rhombohedral DyNb₃ (space group R3̄m, #166)
functional: ML-DFT-r2SCAN
ρ(300 K): 86 uOhm cm

non-crystalline Fe₄₆Ni₁₈Hf₃₆
functional: ML-DFT-r2SCAN
remark: a learned potential made the glass
energy of formation: -0.09 eV/atom

GaAs0.125Sb0.875/In0.6875Al0.125Ga0.1875Sb on CdSe0.3125Te0.6875(110)
functional: ML-HSE06 + SOC
remark: this method failed a lab check
ΔEv (GaAs₀.₁₂₅Sb₀.₈₇₅ relative to In₀.₆₈₇₅Al₀.₁₂₅Ga₀.₁₈₇₅Sb): 0.08 eV

monoclinic ScSbTe₃ (space group P2/m, #10)
functional: ML-DFT-HSE06
predicted band gap Eg: 0.92 eV